Crystal & Method & Remark & Result \\
\hline
β-Al0.5In0.25Ga1.25O3/β-(Al0.375Ga0.625)2O3 heterostructure on β-In0.25Ga1.75O3(−201) & an ML model of a dielectric-dependent hybrid+SOC & this method failed a lab check & valence band offset of β-Al0.5In0.25Ga1.25O3 with respect to β-Al0.75Ga1.25O3 0.2 eV \\
SrZrO3/BaTi0.25Ge0.75O3 heterostructure on SrTiO3(001) & an ML model of a dielectric-dependent hybrid+SOC & this method failed a lab check & valence band offset of SrZrO3 with respect to BaTi0.25Ge0.75O3 -0.6 eV \\
β-Al0.25In0.25Ga1.5O3/β-Al1.25In0.5Ga0.25O3 heterostructure on β-AlIn0.25Ga0.75O3(001) & an ML model of a dielectric-dependent hybrid+SOC & this method failed a lab check & valence band offset of β-Al0.25In0.25Ga1.5O3 with respect to β-Al1.25In0.5Ga0.25O3 0.1 eV \\
PbHf0.75Ge0.25O3/Sr0.5Ca0.5SnO3 heterostructure on BiScO3(001) & an ML model of a dielectric-dependent hybrid+SOC & this method failed a lab check & valence band offset of PbHf0.75Ge0.25O3 with respect to Sr0.5Ca0.5SnO3 1.4 eV \\